Rough figures, taken from calculations and perturbed at random.

The peak energy of the highest guest-atom jump that approximate HSE06 assigns to Mg migration by the vacancy mechanism in GaAs (F-43m, zinc-blende, on Ga's site, paired with a vacancy of Ga, charge -4) (remark: The guest and the vacancy have formal charges of one sign, so they may repel, and be kept together only by the definition; In r2SCAN a form with the empty site further from the guest, or the host further rearranged, lies up to 0.2 eV below the lowest compact form; The r2SCAN search in 216 sites also met a path whose top is at only about 1.8 eV) is about 1.02 eV.
The peak energy of the highest guest-atom jump that approximate r2SCAN assigns to vacancy-assisted diffusion of substitutional As on N sites in TaN (P-6m2, WC-type) is 4.93 eV.
[approximate r2SCAN] The peak energy of the highest guest-atom jump for vacancy-assisted diffusion of substitutional Sn on La sites in La2O3 (P-3m1, hexagonal, doubly negative) is 1.5 eV.
The peak energy of the highest guest-atom jump obtained with approximate r2SCAN for vacancy-assisted diffusion of substitutional Ti on Ge sites in GeO2 (P4_2/mnm, rutile, net charge -4) is 3.29 eV.
Within the approximate r2SCAN approximation, the peak energy of the highest guest-atom jump for vacancy-assisted diffusion of substitutional P on As sites in AlAs (F-43m, zinc-blende, singly positive) (remark: The lowest form's or the saddle's largest moves, in the smaller cell and then in HSE06, add up to over 0.8 Å, so HSE06's value is less sure) takes the value 2.87 eV.
